Values estimated by a neural network for real and hypothetical materials (not calculations):

ML-r²SCAN+rVV10 predicts that Br₄GeYb [Pc, #7] has a formation energy from the elements of -1.34 eV per atom.
ML-r²SCAN predicts that F₁₀O₅S₂Se₃Sm₁₀ [P2₁/c, #14] (at 300 kelvin) has a lattice contribution to thermal conductivity in the isotopically pure limit of 2.05 W m⁻¹ K⁻¹.
ML-PBEsol + spin-orbit coupling predicts that Te₂Zr₃ [P-62c, #190] has an electrical resistivity at 300 K of 116 μΩ-cm.
ML-r²SCAN+rVV10 gives Ca₄Sb₂O(001) on top of RbNdO₂(0001), fit 2 (remark: this method failed a lab check) an interfacial work of separation of 0.18 J m⁻².
ML-r²SCAN with hybrid band edges gives amorphous Si0.9Er0.1O1.95 on 4H-SiC (remark: a learned potential made the glass; this method failed a lab check; 4f levels left out) an electron tunneling barrier of 2.66 eV.
ML-r²SCAN+rVV10 gives LaNiSb₂ (112) [I4/mmm, #139] a surface energy σ of 0.95 J m⁻².
ML-r²SCAN predicts that a neutral Ba vacancy in Ba3MgSn3 [C2/m] (Ba-rich) has a formation energy E_f of 2.28 eV.
ML-HSE06 gives In₂LiO₁₁V₃ [P2₁, #4] an electronic dielectric constant of 3.79.